ML estimates for real and hypothetical materials (not first-principles results).

With ML-r2SCAN+rVV10, we obtain for the (110) surface of Y8P4Se3 in C2/m a work function φ of 3.13 eV.

With ML-r2SCAN+rVV10, we obtain for NH4HF2 in Pmna, #53 a bulk modulus of 26.1 GPa.

With ML-r2SCAN+rVV10 with HSE06 band edges, we obtain for Fd-3m MgAl2O4(110) on Pna21 BiInO3(010), fit 2 a valence-band edge of MgAl2O4 above that of BiInO3 of -1.05 eV.

Calculations on Co on Si's site in Ag2CdSiTeS3 in Cm with an ML model of the study of a defect (r2SCAN, against HSE06's band edges) (remark: further charges may be stable) yield a mid-gap defect formation energy in the most favourable chemical-potential limit of 0.99 eV.

Calculations on ZnHg3Bi2Sb2Br8 in P-1 with ML-r2SCAN+rVV10 yield a bulk modulus of 15.6 GPa.

With ML-r2SCAN+rVV10, we obtain for Ba3Ga2Si2Au3O13 in P21/c an electron effective mass m* of 7.5 m0.

With ML-DD-RSH-CAM, we obtain for Sr-site Li (LiSr) in K2SrNp2O7 in I4/mmm, #139 (remark: further charges may be stable) an acceptor ionization energy (0/−) of 1.71 eV.

Calculations on the (111) surface plane of Sr4CaZn in P4/mmm, #123 with ML-r2SCAN yield a γ_surf of 0.45 J/m².